Q: What does ML-r²SCAN give for La$_3$TeO$_6$Cl$_3$ (#176)?
A: The shear modulus μ is 42.3 GPa.